Ag(100)/SnSe monolayer junction | ML-r2SCAN+rVV10 | rigid work of separation 0.89 J m-2
Zr(0001) on YAlO3(100) (orthorhombic perovskite structure) | ML-r2SCAN+rVV10 (remark: this method failed a lab check) | work of separation 2.12 J m-2